Approximate values from a learned model for real and hypothetical materials (not first-principles results)

According to ML-r2SCAN, Ni<sub>2</sub>HfAl (P6<sub>3</sub>/mmc, no. 194) has a plasma frequency ω<sub>p</sub> of 4.37 eV.

According to ML-HSE06, PdAsO<sub>4</sub>I (P4/nmm, no. 129) has an electronic contribution to the dielectric constant of 4.85.

At the ML-r²SCAN+rVV10 level, Ca<sub>2</sub>Se (2L) (remark: this method failed a lab check) shows a work of adhesion (W<sub>ad</sub>) of 0.370 J/m².

According to ML-r²SCAN+rVV10, TiAlN<sub>2</sub>(001) [rock salt (100)] deposited on Gd<sub>2</sub>BiO<sub>2</sub>(001), lattice match 3 (remark: this method failed a lab check) has an ideal work of separation (W<sub>sep</sub>) of 1.94 J/m².